None of the values below was calculated or measured; each is a machine-learned estimate of what the named method would yield. Some random noise has been added.

Next is fluorite-type SrF2(110) covered first with 5.7e14 atoms/cm² of O and then with Al(111) (remark: not checked against measurements), where ML-estimated r2SCAN puts the relaxed work of separation (cost per unit area of detaching the film, with the impurity on the more favourable face) at 0.6 J/m2.
Question: For Fe2P-type Pd2Si(11-21) covered first with 8.5 N atoms per square nanometre and then with Hf(0001) (remark: not checked against measurements), what is the relaxed film-substrate work of separation in ML-estimated r2SCAN? Answer: 1.52 J/m2.
Applied to Zn(0001) on W2C(101) (ζ-Fe2N structure) with 5.9 H atoms per square nanometre trapped beneath the film (remark: not checked against measurements), ML-estimated r2SCAN gives the relaxed separation energy per unit area as 1.2 J/m².
For reference, the ML-estimated r2SCAN work of adhesion (energy per area to part the interface into relaxed surfaces, leaving the impurity where the energy is lower) for the Pd(111)-on-S-ended 211 MAX-type Ti2SC(0001) interface carrying an amount of Cr equivalent to 1/4 ML (remark: not checked against measurements) is about 2.0 J/m².
With ML-estimated r2SCAN+rVV10, the separation energy per unit area (after relaxation, impurity kept on the side that minimizes the energy) for baddeleyite-type ZrO2(001) coated with Pt(111), with Al at a dose of 6.5e14 cm^-2 at the boundary (remark: this method failed a lab check: a work of adhesion's change between two substrates) is 2.1 J/m2.
When Mg(0001) on FeB-type TiB(210) with a sheet density of 5.1e14 B atoms per cm² between them (remark: not checked against measurements) is treated with ML-estimated r2SCAN, the relaxed work of adhesion is 2.5 J/m².
Method: ML-estimated r2SCAN+rVV10; property: interfacial work of separation; structure: the Ag(001)/rock salt-type ZrN(001) interface after the addition of a sheet density of 1.1e15 Zr atoms per cm² (remark: this method has passed no lab check, and failed one on pairs that react); value: about 3.0 J/m².
With ML-estimated r2SCAN+rVV10, the relaxed separation work for Cr(110) in contact with Y2O3(110) (bixbyite structure) across an interface containing a sheet density of 7.6e14 Cr atoms per cm² (remark: this method failed a lab check: a work of adhesion's change between two substrates) is about 2.16 J/m².
Checked the ML-estimated r2SCAN+rVV10 relaxed work of separation (cost per unit area of detaching the film, with the impurity on the more favourable face) for matlockite-type LaOBr(001) coated with Cr(110), with 11.6 atoms/nm² of B at the boundary (remark: this method failed a lab check: a work of adhesion's change between two substrates) and got 0.3 J/m².
For Pb(111)/MgF2(110) (rutile structure) with an amount of C equivalent to 0.29 ML between film and substrate (remark: not checked against measurements), the impurity-modified work of separation at the ML-estimated r2SCAN level of theory is 0.37 J/m2.
Within ML-estimated r2SCAN, the work of separation (relaxed separated slabs minus the joined interface, per unit area, with the impurity on its preferred side) for the Ca(111)/Ti-ended 211 MAX-type Ti2AlC(0001) boundary decorated with C at an areal density of 5.2 nm^-2 (remark: not checked against measurements) comes to 2.80 J/m².
Entry for α-silicon nitride-type Si3N4(0001) coated with Ni(111), with B at 0.67 monolayer coverage at the boundary (remark: this method failed its lab check): ML-estimated r2SCAN+rVV10 impurity-modified work of separation = 1.7 J/m2.
With exchange and correlation described by ML-estimated r2SCAN, the relaxed separation work for the NiAl(110)/anti-CdI2-type Ta2C(01-11) interface with N impurities at 1.1e15 cm⁻² (remark: not checked against measurements) is about 1.6 J/m².
ML-estimated r2SCAN predicts the interfacial work of separation (both surfaces relaxed, impurity retained by the one that binds it more strongly) for TiN(001) on N-ended Ta2N(-12-11) (ε-Fe2N structure) with 12.7 N atoms per square nanometre trapped beneath the film (remark: not checked against measurements) to be 0.19 J/m2.
The table lists the ML-estimated r2SCAN+rVV10 work of separation for an interface holding 5.8e14 H atoms per square centimetre between Rh(001) and ZnGa2O4(001) (spinel structure) (remark: this method failed a lab check: a work of adhesion's change between two substrates) as about 1.2 J/m2.
